Estimates, from a fitted model

Columns: ML-estimated band gap [eV]; ML-estimated thermal conductivity k [W/(m K)]; ML-estimated Debye temperature θ_D [K]
RbBiSe1.5S0.5 = 1.0 0.54 180
Co6.82Fe2.18O8 (Fm-3m) = 2.5 6.5 460
Nd3Si2Se8Cl = 2.1 0.71 230
potassium calcium fluoride = 10.9 4.44 420
Dy4GeSe4O4 = 1.6 1.59 280
PdTlCl3 = 1.9 0.84 140
Sr2Fe6S11 (R-3c) = 0.58 3.03 270
AuScS2 = 2.1 3.50 220
Ca0.92Ba0.08O = 6.4 7.6 580
Mn0.9Mg0.1O2 (Pnma) = 1.3 8.0 590
Sr2P2S3O2 = 3.1 1.53 260
InOCl0.75Br0.25 = 3.8 3.72 230
TiS1.88Se0.12 = 0.55 3.63 330
Cs2Tl2Cl6 = 2.5 0.55 140
Li0.95Zn0.01Ge1.99Ga0.05N3 = 3.8 19.2 640
In2AgS3Br = 2.0 0.76 190
TiZr9Yb8O32 = 3.8 2.54 500
PYSe2O8 = 5.3 1.92 370
Sm2Tc2S7 = 0.9 1.88 330
MnSb2MoO7 = 2.3 1.69 290
Be3Al2Si5.75Ge0.25O18 = 8.7 9.7 800
Cu3P0.4Sb0.6S4 = 1.3 1.87 300
BaIn2As0.04P1.96 = 0.79 2.53 250
MoNaRbO4 = 4.5 1.65 270